All values below are estimates from a machine-learned model of what the named method would give, not calculations or measurements. Some random noise has been added.

The surrogate r2SCAN meta-GGA prediction for the best-site segregation energy (interface minus semiconductor interior) of boron on the Si sublattice where Y3Si5 meets SiGe(110) (remark: an idealized interface) is about -0.9 eV.
As for the complex formed when the ruthenium interstitial joins a vacancy whose nearest neighbours include two In in elemental silicon, the capture energy (drop in energy on adding one neutral interstitial to the neutral cluster) with surrogate HSE06 hybrid DFT comes out at 2.1 eV.
Using surrogate r2SCAN meta-GGA, we find that the segregation energy per atom (most stable interface position minus a position inside the semiconductor) for the B_Si substitutional defect located at the silicon(110)/scandium monogermanide (CrB type) boundary (remark: an idealized interface) is -1.3 eV.
[surrogate HSE06 hybrid DFT] The pair binding energy (neutral pair from neutral constituents, positive if bound) for Au on Hf's site next to F on O's site in monoclinic HfO2 (P21/c) is 4.8 eV.
With surrogate HSE06 hybrid DFT, the E_bind for neutral defects (energy released on pairing) for a complex of Pd on a lattice site and Ni on a lattice site (Pd_Si–Ni_Si) in diamond cubic elemental silicon is 0.92 eV.
The minimum segregation energy (interface minus semiconductor interior, at the most favourable site) that surrogate r2SCAN meta-GGA assigns to phosphorus on a host lattice site at the palladium (fcc)/silicon(110) interface (remark: an idealized interface) is -1.83 eV.
Surrogate r2SCAN meta-GGA interfacial dopant segregation energy for an extra gold atom between lattice sites where cobalt disilicide meets germanium(100) (remark: an idealized interface): about -2.85 eV.
We consider nickel(001) bonded to ruthenium dioxide (110) (rutile structure) with 8.9 atoms of zirconium per square nanometre in between (remark: not checked against measurements), for which the surrogate r2SCAN meta-GGA separation energy per unit area (after relaxation, impurity kept on the side that minimizes the energy) is 2.2 J/m2.
The predicted bulk-to-interface segregation energy for one zinc atom in an interstitial position at the plane of contact between silica and silicon(100) (remark: an idealized interface; a learned potential made the glass), using surrogate r2SCAN meta-GGA, is -0.50 eV.
If surrogate HSE06 hybrid DFT is used for Se on Ge's site next to interstitial Ni in diamond-cubic Ge (Fd-3m), the resulting binding energy (positive if they attract) (between neutral defects) is 0.7 eV.
Density functional theory with surrogate HSE06 hybrid DFT puts the binding energy (positive if they attract) (between neutral defects) for a Sr atom occupying an In lattice site paired with the Ru interstitial in CuAu-I ordered InGaAs₂ (P4̄m2, chemically ordered alloy) at about 1.19 eV.
